According to ML-r2SCAN+rVV10, monoclinic BaPo5Te6 (space group #12) has a second-order elastic constant C33 of 46 GPa.